Surrogate-model predictions

ML-r2SCAN+rVV10 gives Fm-3m ZrC(100) with an I4/mmm Hf3Te2(001) overlayer a W_sep of 0.5 J/m2.

ML-r2SCAN+rVV10 predicts that Cmcm CaPtO3(001) with a Cmcm ScGe(010) overlayer (remark: this method failed a lab check: work of separation) has a W_sep of 3.2 J/m2.

ML-r2SCAN+rVV10 predicts that Pm-3m YbIn(111) with a Cmcm ZrSi(010) overlayer has a W_sep of 2 J/m2.

ML-r2SCAN+rVV10 predicts that I4/mmm NbGa3(001) on P42/mnm GeO2(100) (remark: this method failed a lab check: work of separation) has a W_sep of 1.3 J/m2.

ML-r2SCAN+rVV10 predicts that P-3m1 ZrTe2(0001) with a Pnma PtGe(011) overlayer has a W_sep of 0.6 J/m2.

ML-r2SCAN+rVV10 gives Pb(001) on W-ended W2B(001) (CuAl2 structure) (remark: this method has passed no lab check, and failed one on pairs that react) a W_sep of 2.2 J/m2.

ML-r2SCAN+rVV10 predicts that P6/mmm SrPd5(10-10) with a P4/nmm TaMoN(001) overlayer has a W_sep of 2.4 J/m2.

ML-r2SCAN+rVV10 predicts that Ir(111) on top of Ta-terminated TaN(0001) (ε-TaN type) (remark: this method has passed no lab check, and failed one on pairs that react) has a W_sep of 6.7 J/m2.

ML-r2SCAN+rVV10 gives P4/nmm SnO(001) with an I-42m Cu2ZnGeSe4(001) overlayer a W_sep of 0.7 J/m2.

ML-r2SCAN+rVV10 predicts that Pm-3m ScRh3(100) on Cmmm BiTi8O7(010) has a W_sep of 3.7 J/m2.

ML-r2SCAN+rVV10 predicts that Pm-3m AuZn(110) with a Pm-3m HoTl(110) overlayer has a W_sep of 2.2 J/m2.

ML-r2SCAN+rVV10 predicts that Fd-3m LaPt2(111) with a R-3m B13C2(0001) overlayer has a W_sep of 4.2 J/m2.

ML-r2SCAN+rVV10 gives La(001) on Mo-ended Mo3Si(001) (A15 structure) (remark: this method has passed no lab check, and failed one on pairs that react) a W_sep of 3 J/m2.

ML-r2SCAN+rVV10 predicts that Pnma SrIn2O4(001) with a P-3m1 NiTe2(0001) overlayer (remark: this method failed a lab check: work of separation) has a W_sep of 0.7 J/m2.

ML-r2SCAN+rVV10 gives P-6m2 MoC(10-10) with a P4/mmm CoPt(001) overlayer a W_sep of 5 J/m2.

ML-r2SCAN+rVV10 predicts that P4/mmm FeNi(001) on R-3m CuRhO2(10-11) (remark: this method failed a lab check: work of separation) has a W_sep of 3.4 J/m2.

ML-r2SCAN+rVV10 predicts that Immm RbO(001) with a P6_3/mmc AgAlO2(10-10) overlayer has a W_sep of 0.4 J/m2.

ML-r2SCAN+rVV10 gives Fm-3m Al(111) with a P6_3/mmc Pm(0001) overlayer a W_sep of 2.5 J/m2.

ML-r2SCAN+rVV10 gives P2_12_12_1 Ag2SiO3(011) with a Cmcm CaAg(010) overlayer (remark: this method failed a lab check: work of separation) a W_sep of 2.5 J/m2.

ML-r2SCAN+rVV10 predicts that Fm-3m VH2(111) with a Cmmm BiTi8O7(010) overlayer has a W_sep of 1.7 J/m2.

ML-r2SCAN+rVV10 predicts that P4/nmm LaOCl(001) with a R-3m AgInO2(01-12) overlayer has a W_sep of 0.4 J/m2.

ML-r2SCAN+rVV10 gives P2_13 PdGa(100) with an Im-3m Li(100) overlayer a W_sep of 2 J/m2.

ML-r2SCAN+rVV10 gives I4/mcm Hf2Si(001) on Pm-3m YMg(111) a W_sep of 2.6 J/m2.

ML-r2SCAN+rVV10 predicts that P6_3/mmc Ta4AlC3(0001) with a Fm-3m YB12(100) overlayer has a W_sep of 4.9 J/m2.